Output of a DFT surrogate for possibly hypothetical materials:

[an ML model of a learned potential] amorphous Se75La25 oxide: specific mass = 4.2 g/cm^3